Calculated results with some random noise added

Compound, Space group, System, Method, Remark, Result
2H-WSe₂, "P6₃/mmc, hexagonal", nitrogen-for-selenium substitution adjacent to a phosphorus-for-selenium substitution, approximate HSE06 hybrid DFT, N_Se–P_Se(-2) has its parts in two layers, binding energy (positive if they attract) (N_Se(-1) + P_Se(-1) → N_Se–P_Se(-2)) 0.11 eV
ZnO, -, silver-for-zinc substitution adjacent to a sulfur-for-oxygen substitution, approximate HSE06 hybrid DFT, -, binding energy (positive if they attract) (Ag_Zn(-1) + S_O(0) → Ag_Zn–S_O(-1)) 0.08 eV